Machine-learning estimates, not calculations

Q: What does ML-r²SCAN+rVV10 give for NiB(110)/trigonal SiO2(10-10) (remark: this method failed a lab check: work of separation)?
A: The W_sep is 2 J/m2.

Q: What does ML-r²SCAN+rVV10 give for cubic TaN(100)/Gd2BiO2(001)?
A: The W_sep is 1.8 J/m2.

Q: What does ML-r²SCAN+rVV10 give for Nd2O2Se(0001)/Pr2O2S(0001)?
A: The W_sep is 2 J/m2.

Q: What does ML-r²SCAN+rVV10 give for R-3c LaAlO3(0001) on P4/nmm SrTiN2(001)?
A: The W_sep is 0.9 J/m2.

Task: estimate the ML-r²SCAN+rVV10 result for Ir(110)/Au(111).
Answer: W_sep 3.3 J/m2

Task: estimate the ML-r²SCAN+rVV10 result for LaCd(100)/GaAs(110) (remark: this method failed a lab check: work of separation).
Answer: W_sep 2.1 J/m2

Task: estimate the ML-r²SCAN+rVV10 result for BaCl2(001)/BaSi2O5(100).
Answer: W_sep 0.8 J/m2

Task: estimate the ML-r²SCAN+rVV10 result for RbSmO2(0001)/SnO2(100).
Answer: W_sep 0.6 J/m2

Task: estimate the ML-r²SCAN+rVV10 result for Co2Al9(001)/ZnIn2Te4(100) (remark: this method failed a lab check: work of separation).
Answer: W_sep 1 J/m2

Q: What does ML-r²SCAN+rVV10 give for the Sr(111)/B-ended aluminium diboride-type MgB2(10−14) interface (remark: this method has passed no lab check, and failed one on pairs that react)?
A: The W_sep is 1.8 J/m2.

Task: estimate the ML-r²SCAN+rVV10 result for Pmmn Cu3Sn(100) on C2/m ZnV2O6(201) (remark: this method failed a lab check: work of separation).
Answer: W_sep 0.8 J/m2

Task: estimate the ML-r²SCAN+rVV10 result for Im-3m Fe(110) on P6/mmm LaGa2(10-11).
Answer: W_sep 2.8 J/m2